Estimates, from a fitted model

For each compound: ML-estimated indentation hardness [gigapascals]; ML-estimated highest phonon frequency ω_max [cm⁻¹]; ML-estimated Debye temperature [K]
AlCu14Si: 6.1, 332, 360
Zr3GeC2: 4.12, 600, 560
Sb₀.₄P₀.₆: 3.08, 364, 260
Mn₂BaN₂: 5.7, 546, 370
Ga₂CaGeSe₆ (#146): 3.97, 313, 220
NbSbAu: 4.04, 211, 210
CuCrSnTe₃: 1.90, 217, 190
ZnEr₂BaB₂O₈: 7.5, 1253, 390